At the ML-r2SCAN level, Sc₂BiSb (No. 123) shows a shear modulus of elasticity of 38 GPa.